Ga24Si5CO48 (P2/m) by ML-r²SCAN → electron band mass 0.37 mₑ
CdAl3Sb5 (P-4) by ML-r2SCAN+rVV10 → electron band mass 0.32 mₑ
Ag2SrGeS4 (P2_12_12_1) by ML-r2SCAN, without spin-orbit coupling, over all directions → electron band mass 0.275 mₑ
Rb2KBP2 (C2/c) by ML-r2SCAN+rVV10 → electron band mass 0.70 mₑ
diantimony pentasulfide (C2/c) by ML-r2SCAN+rVV10 → electron band mass 0.60 mₑ
V6CuIrO16 (P21) by ML-r2SCAN+U → electron band mass 6.5 mₑ
Ge3H7PO5 (P21/c) by ML-r2SCAN+rVV10 → electron band mass 1.34 mₑ
CsCrF4·2H2O (C2/c) by ML-r²SCAN → electron band mass 9.6 mₑ
C4H8N2O6U (C2/c) by ML-HSE06 with spin-orbit coupling where it matters, over all directions → electron band mass 32 mₑ
NaSrYH6 (P3) by ML-r²SCAN → electron band mass 0.95 mₑ
Rb2SrCeO4 (P2/m) by ML-r²SCAN → electron band mass 28 mₑ
AgFe2InS4 (I-42m) by ML-r²SCAN → electron band mass 1.55 mₑ